Cs3NaAu6S5 (P31m) | ML-r²SCAN+rVV10 | hole effective mass in the ab plane: 4 m₀
tetragonal Pd8Ni4Mg6La3Sr3 (P4mm, tetragonal) | ML-r²SCAN | elastic stiffness C13: 52 GPa
monoclinic LiN2H6Br (P2_1/m, monoclinic) | ML-r²SCAN+rVV10 | dE_g/dP: 144 meV/GPa
trigonal GaRaLiF6 (P312, trigonal) | ML-r²SCAN | ab-plane effective electron mass: 0.5 m₀
BeSeO4 (Pmn21) | ML-r²SCAN | highest thickness-shear piezoelectric coupling K²: 4 %
cubic hafnium carbide (100) grown on hexagonal copper scandium oxide (11-20) | ML-r²SCAN+rVV10 | interfacial dipole: 0.8 eV
orthorhombic Fe4MgO5 (C222_1, orthorhombic) | ML-r²SCAN+U | E-modulus: 142 GPa
orthorhombic YLiO (Pmmm, orthorhombic) | ML-r²SCAN+rVV10 | elastic stiffness C44: 27 GPa